Pmmn TaNi3(001) on P-3m1 CaMg2Sb2(0001) by ML-r2SCAN+rVV10 (remark: this method failed a lab check) → work of interfacial separation 2.0 J/m²
monoclinic EuSnI2Br2 (space group No. 13) by ML-DFT-r2SCAN (remark: without LO-TO splitting) → top zone-centre optical mode 153 cm-1
monoclinic CuPdAu2O6 (space group No. 15) by ML-r2SCAN+U → effective hole mass 4 m_e
orthorhombic bismuth selenide bromide (BiSeBr) (space group No. 62), (101) face, from the bulk band edges by ML-DFT-HSE06 → valence band maximum below the vacuum level 6.7 eV
Ga(010) on a N-terminated ε-Fe2N-type Ta2N(0001) substrate by ML-r2SCAN+rVV10 (remark: this method failed a lab check) → work of separation (WoS) 1.5 J/m²
Rh8HfAl7O8 (space group R-3m) by ML-DFT-r2SCAN → K_0 194 GPa
orthorhombic Y2Al5Cu3Ge2 (space group No. 51) by ML-DFT-r2SCAN → predicted energy band gap 0.0 eV
rhombohedral Sb2Te3(0001) covered by tetragonal CrO2(100) by ML-r2SCAN+rVV10 with HSE06 band edges (remark: this method failed a lab check) → electron injection barrier 0.5 eV
crystalline NbN/amorphous HfSiO4 stack by ML-DFT-r2SCAN (remark: a learned potential made the glass) → unrelaxed W_sep 1.3 J/m²
rhombohedral KSn2(VO4)3 (space group No. 167) by ML-r2SCAN+rVV10 → formation enthalpy -2.3 eV/atom
monoclinic Gd3BiO3(20-1)/tetragonal HgCdTe2(100) [zincblende (110)], coincidence cell 2 by ML-r2SCAN+rVV10 (remark: this method failed a lab check) → work of interfacial separation 1.0 J/m²
orthorhombic Zr7Rh2Pt2 (space group No. 44) by ML-DFT-r2SCAN → formation enthalpy -0.8 eV/atom
Zn0.875Mg0.125S0.4375Se0.3125Te0.25/GaP0.6875As0.3125 heterojunction, coherently strained to (110)-oriented Ge by ML-HSE06 + SOC (remark: this method failed a lab check) → ΔE_v (Zn0.875Mg0.125S0.4375Se0.3125Te0.25 relative to GaAs0.3125P0.6875) -0.6 eV
MoSi2(110)/HfSe2 monolayer junction by ML-r2SCAN+rVV10 → unrelaxed work of adhesion 0.7 J/m²
trigonal La48Fe7Sn16Ir (space group No. 162), (11-21) face by ML-DFT-r2SCAN → WF 2.9 eV
tetragonal CaZnSe2 (space group No. 122), V_{Zn} by ML-DFT-HSE06 (remark: further charges may be stable) → trap level E_t − E_v (1-/0) 1.0 eV
Zr2B2Cl (space group P63/mmc) by ML-r2SCAN+rVV10 → shear modulus 74 GPa
orthorhombic Ba2Sr2GeTe2 (space group No. 43), carriers: both by ML-HSE06 with spin-orbit coupling where it matters, over all directions → CBM effective mass 0.4 m_e
orthorhombic GeAsS (space group No. 52), Li_{i} by an ML model of the study of a defect (r2SCAN+rVV10, against HSE06's band edges) (remark: further charges may be stable) → defect formation energy at mid-gap under the most favorable growth conditions 0.6 eV
Pm-3m Ca3PN(100) on Pm-3m LaAlO3(110) by ML-r2SCAN+rVV10 (remark: this method failed a lab check) → work of interfacial separation 1.3 J/m²
orthorhombic Ag3PSe4 (space group No. 31), N_{Se} by ML-DFT-HSE06 (remark: further charges may be stable) → trap level E_t − E_v (1-/0) 0.1 eV
rhombohedral bismuth oxyselenide (Bi2O2Se) (space group No. 166), Bi diffusing interstitially, ion charge: 3, path: the easiest by ML-HSE06 on a learned potential's paths → migration energy barrier 1.0 eV
β-calcium metal, isolated Zn impurity by ML-DFT-r2SCAN → dissolution energy from the elemental solute 0.2 eV
Pnma BaCl2(100) on Pca21 ZrO2(100) by ML-r2SCAN+rVV10 with HSE06 band edges → ΔE_v (BaCl2 relative to ZrO2) 0.1 eV